O9 Sb2 Sr4 (space group No. 14) / ML-r2SCAN + SOC / spin-splitting energy ΔE (VB): 0.0 meV
Bi1 Cs2 F6 Na1 (space group No. 225) / ML-r2SCAN + SOC / spin-splitting energy ΔE (VB): 0.0 meV
In1 Nd1 Rb2 Se4 (space group No. 10) / ML-r2SCAN + SOC / spin-splitting energy ΔE (VB): 0.0 meV
Be1 P2 Zr1 (space group No. 33) / ML-r2SCAN + SOC / spin-splitting energy ΔE (VB): 0.0 meV
C12H26N2O10 (space group No. 2) / ML-r2SCAN + SOC / spin-splitting energy ΔE (VB): 0.0 meV
NaLiGeF6 (space group P312) / ML-r2SCAN + SOC / spin-splitting energy ΔE (VB): 1.0 meV
Cs2 Hf1 S2 Se1 (space group No. 63) / ML-r2SCAN + SOC / spin-splitting energy ΔE (VB): 0.0 meV
Ca2 S2 Si1 Te2 (space group No. 11) / ML-r2SCAN + SOC / spin-splitting energy ΔE (VB): 0.0 meV
Ge7CF32 (space group I-43m) / ML-r2SCAN + SOC / spin-splitting energy ΔE (VB): 0.0 meV
Br2 C12 Cl8 N2 (space group No. 14) / ML-r2SCAN + SOC / spin-splitting energy ΔE (VB): 0.0 meV
Cs1 Sn1 Te3 Tl1 (space group No. 12) / ML-r2SCAN + SOC / spin-splitting energy ΔE (VB): 0.0 meV
Al7 Ga1 Sb8 (space group No. 216) / ML-r2SCAN + SOC / spin-splitting energy ΔE (VB): 0.0 meV
Ca4 Cs9 La1 N49 Re1 (space group No. 9) / ML-r2SCAN + SOC / spin-splitting energy ΔE (VB): 0.2 meV
Bi1 Cu1 Se2 (space group No. 33) / ML-r2SCAN + SOC / spin-splitting energy ΔE (VB): 22.0 meV
Al1 B1 Mg1 O4 (space group No. 26) / ML-r2SCAN + SOC / spin-splitting energy ΔE (VB): 0.0 meV
C10H14N3NaO5S (space group No. 2) / ML-r2SCAN + SOC / spin-splitting energy ΔE (VB): 0.0 meV
Cl2 In1 O2 Sc1 (space group No. 59) / ML-r2SCAN + SOC / spin-splitting energy ΔE (VB): 0.0 meV
C6H5Cl2NO (space group No. 14) / ML-r2SCAN + SOC / spin-splitting energy ΔE (VB): 0.0 meV
N3 Sc1 W1 (space group No. 6) / ML-r2SCAN + SOC / spin-splitting energy ΔE (VB): 9.4 meV
C11H21AlO6 (space group P-1) / ML-r2SCAN + SOC / spin-splitting energy ΔE (VB): 0.0 meV
YSbSe3 (space group Cmc21) / ML-r2SCAN + SOC / spin-splitting energy ΔE (VB): 47.2 meV
Ba2 Ca5 Sr3 Te10 (space group No. 5) / ML-r2SCAN + SOC / spin-splitting energy ΔE (VB): 0.0 meV
C10H7F3N2O2Bi (space group P-1) / ML-r2SCAN + SOC / spin-splitting energy ΔE (VB): 0.0 meV
Hg1 Mg1 Te2 (space group No. 31) / ML-r2SCAN + SOC / spin-splitting energy ΔE (VB): 0.1 meV
Ag3 Fr1 O2 (space group No. 72) / ML-r2SCAN + SOC / spin-splitting energy ΔE (VB): 0.0 meV
Ce2 K3 Te6 Tl1 (space group No. 12) / ML-r2SCAN + SOC / spin-splitting energy ΔE (VB): 0.0 meV
K3Y(AsO4)2 (space group P-1) / ML-r2SCAN + SOC / spin-splitting energy ΔE (VB): 0.0 meV
Cl9 Mg1 Rb3 Sr2 (space group No. 164) / ML-r2SCAN + SOC / spin-splitting energy ΔE (VB): 0.0 meV
Ag2 Ce1 Na2 Se4 (space group No. 12) / ML-r2SCAN + SOC / spin-splitting energy ΔE (VB): 0.0 meV
LiMgAs (space group P4/nmm) / ML-r2SCAN + SOC / spin-splitting energy ΔE (VB): 0.0 meV
At1 Cs1 O6 Rb1 Tl3 (space group No. 12) / ML-r2SCAN + SOC / spin-splitting energy ΔE (VB): 0.0 meV
C13H12BF2N3 (space group No. 2) / ML-r2SCAN + SOC / spin-splitting energy ΔE (VB): 0.0 meV